Surrogate-model predictions

ML-estimated r2SCAN+rVV10 run on WN(101̄0)/PdTe(101̄0) finished: W_sep = 0.57 J m⁻²
ML-estimated r2SCAN+rVV10 run on R-3c InF3(0001) on P-31m CaSb2O6(11-20) finished: W_sep = 1.2 J m⁻²
ML-estimated r2SCAN+rVV10 run on CaWO₄(001)/rhombohedral LaAlO₃(101̄4) finished: W_sep = 1.21 J m⁻²
ML-estimated r2SCAN+rVV10 run on CuInTe₂(110)/In₄Te₃(010) finished: W_sep = 0.36 J m⁻²
ML-estimated r2SCAN+rVV10 run on Fd-3m HfMo2(110) on C2221 BaNb2O6(010) (remark: this method failed a lab check: work of separation) finished: W_sep = 2.27 J m⁻²
ML-estimated r2SCAN+rVV10 run on Ti₂AlN(0001)/MgTiO₃(0001) (remark: this method failed a lab check: work of separation) finished: W_sep = 2.92 J m⁻²
ML-estimated r2SCAN+rVV10 run on Im-3m Ta(110) on Pnma La2TiO5(100) (remark: this method failed a lab check: work of separation) finished: W_sep = 2.02 J m⁻²
ML-estimated r2SCAN+rVV10 run on Co₂FeAl(100)/Ba₂ZrS₄(001) (remark: this method failed a lab check: work of separation) finished: W_sep = 1.43 J m⁻²
ML-estimated r2SCAN+rVV10 run on Y(0001)/Li₂O(111) (antifluorite type) interface (remark: this method failed a lab check: a work of adhesion's change between two substrates) finished: W_sep = 0.58 J m⁻²
ML-estimated r2SCAN+rVV10 run on PbTe(110)/GeSe(100) finished: W_sep = 0.45 J m⁻²
ML-estimated r2SCAN+rVV10 run on hexagonal GaN(112̄0)/Cu₃NbS₄(110) finished: W_sep = 0.86 J m⁻²
ML-estimated r2SCAN+rVV10 run on P63/mmc MnTe(0001) on P63/mmc GaS(0001) finished: W_sep = 0.17 J m⁻²
ML-estimated r2SCAN+rVV10 run on P6/mmm HfB2(10-11) on R-3m RbNdSe2(10-14) (remark: this method failed a lab check: work of separation) finished: W_sep = 1.17 J m⁻²
ML-estimated r2SCAN+rVV10 run on I4/mcm CuAl2(110) on Fd-3m ZnCr2O4(100) (remark: this method failed a lab check: work of separation) finished: W_sep = 2.68 J m⁻²
ML-estimated r2SCAN+rVV10 run on KLaS₂(0001)/tetragonal HfO₂(101) finished: W_sep = 0.36 J m⁻²
ML-estimated r2SCAN+rVV10 run on SrH₂(100)/KBr(100) finished: W_sep = 0.25 J m⁻²
ML-estimated r2SCAN+rVV10 run on CoB(001)/SrS(100) (remark: this method failed a lab check: work of separation) finished: W_sep = 1.11 J m⁻²
ML-estimated r2SCAN+rVV10 run on RuO₂(100)/BaMgF₄(010) (remark: this method failed a lab check: work of separation) finished: W_sep = 0.36 J m⁻²
ML-estimated r2SCAN+rVV10 run on IrO₂(100)/K₂O(111) (remark: this method failed a lab check: work of separation) finished: W_sep = 1.08 J m⁻²
ML-estimated r2SCAN+rVV10 run on Ce(001)/B-terminated ReB₂(0001) (rhenium diboride type) interface (remark: this method has passed no lab check, and failed one on pairs that react) finished: W_sep = 3.79 J m⁻²
ML-estimated r2SCAN+rVV10 run on HfC(100)/YAg(110) finished: W_sep = 2.03 J m⁻²
ML-estimated r2SCAN+rVV10 run on bcc W(100)/MnBi(101̄0) finished: W_sep = 2.94 J m⁻²
ML-estimated r2SCAN+rVV10 run on Pt₂B(0001)/Xe(110) (remark: this method failed a lab check: work of separation) finished: W_sep = 0.34 J m⁻²
ML-estimated r2SCAN+rVV10 run on Sr₃V₂O₈(011̄2)/Sr₂TiO₄(001) finished: W_sep = 0.77 J m⁻²